Properties predicted by machine learning for real and hypothetical materials (not first-principles results):

[ML-r2SCAN+rVV10] MgBi4Te3 (space group P2/c), neutral V_Te center, Te-rich: ΔEf = 1.56 eV